Machine-learning estimates for real and hypothetical materials (not simulated directly):

GaRu3Y2 (#166) by ML-GGA-PBEsol → formation energy -0.4 eV/atom
InMgBi2O6 (#146), O monovacancy (V_O) by ML-HSE06 hybrid DFT (remark: further charges may be stable) → transition level above valence band (+1/0) 1.1 eV
Ni0.49Fe0.37B0.14 glass by ML-r2SCAN meta-GGA (remark: a learned potential made the glass) → formation energy 0.0 eV/atom
Pt2SrB2C (#139) by ML-r2SCAN meta-GGA → shear modulus 84 GPa